Surrogate-model predictions

Task: estimate the surrogate r2SCAN+rVV10 result for Im-3m V(100) on Im-3m W(110).
Answer: work of interfacial separation 5.12 J/m^2

Q: What does surrogate r2SCAN+rVV10 give for Pnma NaMgF3(101) on Pmc21 AlGaN2(100) [wurtzite (11-20)]?
A: The work of interfacial separation is 1.95 J/m^2.

Task: estimate the surrogate r2SCAN+rVV10 result for rhombohedral RbTbSe₂(101̄1) covered by tetragonal ZrAl₃(001) (remark: this method failed a lab check: work of separation).
Answer: work of interfacial separation 0.63 J/m^2

Task: estimate the surrogate r2SCAN+rVV10 result for trigonal B₂O₃(011̄1) covered by hexagonal WS₂(0001).
Answer: work of interfacial separation 0.23 J/m^2

Task: estimate the surrogate r2SCAN+rVV10 result for hexagonal CaAgAs(101̄0) covered by cubic ZrRu(110) (remark: this method failed a lab check: work of separation).
Answer: work of interfacial separation 2.66 J/m^2

Task: estimate the surrogate r2SCAN+rVV10 result for trigonal Ti₃O(0001) covered by cubic MgAu(110).
Answer: work of interfacial separation 3.05 J/m^2

Q: What does surrogate r2SCAN+rVV10 give for P63mc CdSe(0001)A on Pnma MgB4(100)?
A: The work of interfacial separation is 0.73 J/m^2.

Q: What does surrogate r2SCAN+rVV10 give for the Zr(0001)–rock salt-type BaO(110) interface (remark: this method failed a lab check: a work of adhesion's change between two substrates)?
A: The work of separation (WoS) is 2.18 J/m^2.

Q: What does surrogate r2SCAN+rVV10 give for the Ta(110)–wolframite-type MgWO₄(010) interface (remark: this method failed a lab check: a work of adhesion's change between two substrates)?
A: The work of separation (WoS) is 1.69 J/m^2.

Q: What does surrogate r2SCAN+rVV10 give for Fm-3m NdS(100) on Cmcm NbB(010)?
A: The work of interfacial separation is 2.17 J/m^2.

Q: What does surrogate r2SCAN+rVV10 give for hexagonal Ti₅Si₃(101̄0) covered by hexagonal Sr(0001)?
A: The work of interfacial separation is 1.9 J/m^2.

Task: estimate the surrogate r2SCAN+rVV10 result for cubic Rb₂TeCl₆(100) covered by hcp Lu(0001) (remark: this method failed a lab check: work of separation).
Answer: work of interfacial separation 0.89 J/m^2

Q: What does surrogate r2SCAN+rVV10 give for tetragonal BaCu₂O₂(001) covered by cubic SiGe(110)?
A: The work of interfacial separation is 1.21 J/m^2.

Q: What does surrogate r2SCAN+rVV10 give for orthorhombic Rh₂S₃(100) covered by tetragonal CdSnAs₂(100)?
A: The work of interfacial separation is 0.92 J/m^2.

Task: estimate the surrogate r2SCAN+rVV10 result for Pnma Ir2Si(010) on F-43m CdSe(110) (remark: this method failed a lab check: work of separation).
Answer: work of interfacial separation 1.3 J/m^2

Task: estimate the surrogate r2SCAN+rVV10 result for P4/mmm MnIr(112) on Fm-3m Ir(110).
Answer: work of interfacial separation 6.13 J/m^2

Q: What does surrogate r2SCAN+rVV10 give for Fm-3m ScSb(100) on R-3c Zr3O(0001)?
A: The work of interfacial separation is 2.69 J/m^2.

Q: What does surrogate r2SCAN+rVV10 give for Ce(111) on Na2O(110) (antifluorite structure) (remark: this method failed a lab check: a work of adhesion's change between two substrates)?
A: The work of separation (WoS) is 1.58 J/m^2.

Task: estimate the surrogate r2SCAN+rVV10 result for Im-3m Li(100) on Pnma Pd3B(110).
Answer: work of interfacial separation 2.69 J/m^2

Task: estimate the surrogate r2SCAN+rVV10 result for tetragonal Cu₂CdGeSe₄(001) covered by cubic Fe₃O₄(100) (remark: this method failed a lab check: work of separation).
Answer: work of interfacial separation 0.81 J/m^2

Task: estimate the surrogate r2SCAN+rVV10 result for Fm-3m Pt(100) on Fm-3m GeTe(100) (remark: this method failed a lab check: work of separation).
Answer: work of interfacial separation 2.98 J/m^2

Task: estimate the surrogate r2SCAN+rVV10 result for D03 Fe₃Si(100) covered by hexagonal SrPd₅(0001).
Answer: work of interfacial separation 4.47 J/m^2

Q: What does surrogate r2SCAN+rVV10 give for cubic ScAl₃(110) covered by tetragonal ZrH₂(101)?
A: The work of interfacial separation is 2.07 J/m^2.

Task: estimate the surrogate r2SCAN+rVV10 result for orthorhombic InS(010) covered by hexagonal Mg(0001) (remark: this method failed a lab check: work of separation).
Answer: work of interfacial separation 1.24 J/m^2